Os (0001)/Cu2O (111) interface
functional: ML-r2SCAN+rVV10 with HSE06 band edges
barrier height Φ_Bn: 1.08 eV

Hf (space group P63/mmc), dilute solid solution of scandium
functional: ML-DFT-r2SCAN
E_sol relative to the pure solute element: 0.02 eV

GaN/Cd0.125Zn0.875O on GaN(0001)
functional: ML-HSE06 with spin–orbit coupling
remark: this method failed a lab check
conduction band step from GaN to Cd0.125Zn0.875O: -0.70 eV

Ba2Mg5Zn3 (space group P-4m2)
functional: ML-DFT-r2SCAN
plasma energy ħω_p: 3.87 eV

amorphous BiWOx (Bi:W = 76:24)
functional: ML-r2SCAN+rVV10
remark: a learned potential made the glass
formation energy: -1.65 eV per atom

amorphous Ta0.53Zn0.32Hf0.15Ox
functional: ML-DFT-r2SCAN
remark: a learned potential made the glass
static dielectric constant ε_0: 18.0

HgAgYCaO4 (space group C2), (51-2) surface plane
functional: ML-DFT-r2SCAN
γ_surf: 0.73 J m-2

PbSnTl2Ce2Rb2Se8 (space group P-1)
functional: ML-r2SCAN+rVV10
hole mass: 2.91 mₑ